amorphous As0.11Te0.19Se0.7
functional: ML-r2SCAN+D3
remark: a learned potential made the glass
formation energy: 0.06 eV atom⁻¹

HfMo2/GaN(000-1) interface
functional: ML-r2SCAN with HSE06 band edges
remark: this method failed a lab check
E_c − E_F at the interface: 0.60 eV

amorphous As31Si24Te45
functional: an ML model of a learned potential
dens.: 4.52 g/cm³

AlSi3N5 (Pna2_1)
functional: ML-HSE06
predicted bandgap energy: 5.38 eV